Estimated by a model fitted to DFT

TiPtGe(110) (F-43m) with an ErSb(100) (Fm-3m) overlayer / ML-estimated r2SCAN+rVV10 (remark: this method failed a lab check: work of separation) / work of separation: 2 J/m²
Er2O2Se(0001) (P-3m1) with a BaAl2O4(0001) (P6322) overlayer / ML-estimated r2SCAN+rVV10 / work of separation: 1.5 J/m²
Pnma TiSi(001) on P4/mmm TiAl(101) / ML-estimated r2SCAN+rVV10 / work of separation: 3.1 J/m²
SrMg2N2(10-11) (P-3m1) with a Cu(100) (Fm-3m) overlayer / ML-estimated r2SCAN+rVV10 (remark: this method failed a lab check: work of separation) / work of separation: 1.2 J/m²